1. BaLiZnI5 in Cm, at 300 K: ML-DFT-r2SCAN isotopically pure lattice thermal conductivity 0.33 W/(m K)
2. AlPSZn in R3m, #160: ML-DFT-r2SCAN mean lattice thermal conductivity with one isotope of each element at 300 K by the Boltzmann equation in r2SCAN 24.8 W/(m K)
3. TlVF4·2H2O in C2/c, at 300 K: ML-r2SCAN+U isotopically pure lattice thermal conductivity 0.94 W/(m K)
4. Cs$_{2}$S$_{6}$ThU in Fm$\bar{3}$m, #225: ML-DFT-r2SCAN mean lattice thermal conductivity with one isotope of each element at 300 K by the Boltzmann equation in r2SCAN 2.31 W/(m K)
5. Bi$_{2}$Se$_{5}$Sr$_{2}$ in Iba2, #45, at T = 300 K: ML-r2SCAN+rVV10 isotopically pure lattice thermal conductivity 1.03 W/(m K)
6. Cr$_{18}$Pd$_{3}$S$_{28}$Sc$_{2}$ in P2$_{1}$/m, #11, temperature: 300: ML-DFT-r2SCAN mean lattice thermal conductivity with one isotope of each element at 300 K by the Boltzmann equation in r2SCAN 2.20 W/(m K)
7. Cu$_{2}$LaO$_{4}$Y in P$\bar{3}$m1, #164, at T = 300 K: ML-DFT-r2SCAN isotopically pure lattice thermal conductivity 9.7 W/(m K)
8. Al8Ga10SbAs19 in P42212, at 300 K: ML-DFT-r2SCAN isotopically pure lattice thermal conductivity 15.0 W/(m K)
9. BaO$_{5}$Pr$_{2}$Zn in I4/mcm, #140, at T = 300 K: ML-DFT-r2SCAN isotopically pure lattice thermal conductivity 2.92 W/(m K)
10. CK$_{2}$N$_{2}$ in C2/m, #12: ML-DFT-r2SCAN mean lattice thermal conductivity with one isotope of each element at 300 K by the Boltzmann equation in r2SCAN 2.47 W/(m K)
11. Br$_{2}$ILi$_{6}$N in C2/m, #12, at T = 300 K: ML-DFT-r2SCAN isotopically pure lattice thermal conductivity 1.29 W/(m K)
12. BaKO$_{6}$ScW in P4$_{2}$/mmc, #131: ML-r2SCAN+rVV10 mean lattice thermal conductivity with one isotope of each element at 300 K by the Boltzmann equation in r2SCAN 6.5 W/(m K)
13. Se$_{6}$Sn$_{2}$Te in C2/m, #12, at T = 300 K: ML-r2SCAN+rVV10 isotopically pure lattice thermal conductivity 3.6 W/(m K)
14. Cr10Te2Se10S3 in Pbca, temperature: 300: ML-r2SCAN+rVV10 mean lattice thermal conductivity with one isotope of each element at 300 K by the Boltzmann equation in r2SCAN 5.6 W/(m K)
15. CsK$_{2}$O$_{5}$RbSb$_{2}$ in Cm, #8, at T = 300 K: ML-DFT-r2SCAN isotopically pure lattice thermal conductivity 0.83 W/(m K)
16. B$_{3}$LiN$_{6}$Sr$_{4}$ in Im$\bar{3}$m, #229, at T = 300 K: ML-DFT-r2SCAN isotopically pure lattice thermal conductivity 3.5 W/(m K)